These calculated values have been blurred a little, so none is exact.

With approximate r2SCAN+rVV10 with HSE06 band edges, the ΔEc (Ca2Si relative to CdCN2) for CdCN2(01-12) with a Ca2Si(001) overlayer is about -1.30 eV.
Approximate HSE06 hybrid DFT binding energy (positive if bound) for neutral pair from neutral constituents for O on C's site next to interstitial H in 4H-SiC (P63mc): about 2.17 eV.
Here the metastable charge-state transition level (1-/0) under the CBM for substitutional oxygen on the nitrogen site next to a nitrogen self-interstitial in wurtzite aluminum nitride is given by approximate HSE06 hybrid DFT as 2.1 eV.
The ΔEv (WSSe relative to MoTeSe) obtained with approximate r2SCAN+rVV10 with HSE06 band edges for the 2D heterostructure MoTeSe/WSSe (remark: this method failed a lab check: barrier for holes) is 0.75 eV.
Density functional theory with approximate r2SCAN meta-GGA puts the E(solute at interface) − E(solute in bulk Al0.5Ga0.5As) for magnesium substituted for aluminum or gallium at the interface between Al0.5Ga0.5As and the GaAs(001) substrate (1.56×10¹⁴/cm²) at about 0.02 eV.
Going by approximate r2SCAN meta-GGA, the dopant segregation energy (interface minus Si bulk) for substitutional Al on Ge or Si sites at the Ge/Si(111) interface (1.95×10¹⁴/cm²) should be -0.66 eV.
At the approximate r2SCAN meta-GGA level, the metastable charge-state transition level (1-/0) referenced to the VBM for substitutional nitrogen on the phosphorus site next to substitutional tellurium on the phosphorus site in zinc-blende gallium phosphide (F-43m, No. 216) (remark: the host may rearrange around N_P–Te_P(-1)) is 1.58 eV.
When silicon substituted for aluminum or gallium at the interface between Al0.25Ga0.75As and the GaAs(001) substrate (0.78×10¹⁴/cm²) is treated with approximate r2SCAN meta-GGA, the E(solute at interface) − E(solute in bulk GaAs) is 0.0 eV.
The short answer is that the approximate r2SCAN meta-GGA (0 0 1) in-plane migration barrier (upper bound) for Sn migration by the interstitial mechanism in InGaZnO4 (P2/m, ordered crystalline, charge +2) (remark: r2SCAN's barrier changed by -0.48 eV from the smaller supercell to the larger, so it may not be converged in the cell's size; In r2SCAN a form with the displaced host atom further from the guest, or the host further rearranged, lies up to 0.3 eV below the lowest compact form) is 1.5 eV.
Within the approximate HSE06 hybrid DFT approximation, the binding energy (positive if bound) for (In_Ga–Si_As)^{1-} formed from In_Ga^{0} + Si_As^{1-} for substitutional indium on the gallium site next to substitutional silicon on the arsenic site in cubic gallium arsenide takes the value about 0.20 eV.
This section concerns V2MoO8(010) with an InGaP2(100) [zincblende (110)] overlayer, whose ΔEv (InGaP2 relative to V2MoO8) in approximate r2SCAN+rVV10 with HSE06 band edges is about 0.44 eV.
Property: diffusion activation energy; system: vacancy-mediated aluminum diffusion on the ruthenium sublattice in hcp ruthenium; approximate r2SCAN meta-GGA value: about 4.62 eV.
[approximate r2SCAN+rVV10] The separation work for Pd(001) on W2C(111) (ζ-Fe2N structure) is 4.60 J/m^2.
When substitutional scandium on the gallium site next to a nitrogen monovacancy in wurtzite gallium nitride is treated with approximate r2SCAN meta-GGA, the relative energy of the most stable configuration found at 4.54 Å separation (q = +3, closest pair set to zero) is -0.23 eV.
Approximate r2SCAN meta-GGA predicts the E(solute at interface) − E(solute in bulk In0.5Al0.5As) for Fe in place of Al, Ga or In at the interface of In0.5Al0.5As on In0.5Ga0.5As(001) (1.44×10¹⁴ per cm²) to be -0.04 eV.
Entry for Al on Ga's site next to Sn on Ga's site in wurtzite GaN (P63mc): approximate HSE06 hybrid DFT binding energy (positive if bound) for neutral pair from neutral constituents = about 0.06 eV.
Approximate HSE06 hybrid DFT puts the binding energy (positive if bound) for (F_O–V_O)^{3+} formed from F_O^{1+} + V_O^{2+} for substitutional fluorine on the oxygen site next to an oxygen monovacancy in alpha-tin monoxide (P4/nmm, No. 129) at about -0.2 eV.
Note on substitutional Te on Ge or Si sites at the Si0.5Ge0.5/Si(110) interface (1.19×10¹⁴/cm²) (remark: the alloy is an ordered stand-in): dopant segregation energy (interface minus Si bulk) with approximate HSE06 hybrid DFT is about -0.05 eV.
